A fitted model's guesses.

crystal; symmetry; system; method; remark; result
ScCo/F-terminated diamond (100); -; -; ML-r2SCAN with HSE06 band edges; this method failed a lab check; n-type Schottky barrier 0.6 eV
solid solution of sulfur in copper at a temperature of 750 K; -; -; ML-r2SCAN meta-GGA; -; GB segregation free energy -0.9 eV
amorphous Sr21.5La15.1Si6.5O57; -; -; ML-r2SCAN meta-GGA; a learned potential made the glass; estimated band gap including tail states 3.6 eV
(001) CsHF2 surface; #58; from the bulk band edges; ML-r2SCAN meta-GGA; -; VBM depth below vacuum 7.5 eV
(001) KBa2BiO5 surface; #71; -; ML-r2SCAN+rVV10; -; E_surf 0.8 J/m^2
(110) YLuTa2O8 surface; #132; from the bulk band edges; ML-HSE06 hybrid DFT; -; VBM depth below vacuum 7.8 eV
amorphous Sr16.9Si15.7Al7.6O59.8; -; -; ML-r2SCAN meta-GGA; a learned potential made the glass; estimated band gap including tail states 4.2 eV
AcSi4BH4O9; #44; -; ML-r2SCAN meta-GGA; -; hole effective mass mp* 5 m₀